Estimated by a model fitted to DFT

ferroelectric orthorhombic hafnium(IV) oxide, (Na_Hf–Sr_Hf) defect complex | ML-predicted HSE | E_bind for Na_Hf′′′ + Sr_Hf′′ ⇌ (Na_Hf–Sr_Hf)′′′′′ (positive if bound) -0.81 eV
α-gallium mononitride, (Cu_Ga–N_i) defect complex | ML-estimated HSE | E_bind for Cu_Ga^× + N_i^•• ⇌ (Cu_Ga–N_i)^•• (positive if bound) 2.38 eV
sapphire (aluminum(III) oxide), (Sr_Al–Ti_Al) defect complex | ML-HSE (remark: shallow levels aren't counted) | (-1/-2) CTL above the VBM 6.72 eV
monoclinic ZrO2 in P21/c, Si on Zr's site next to interstitial Cr | surrogate HSE | E_bind for Fermi level at the conduction band minimum (positive if bound) 0.93 eV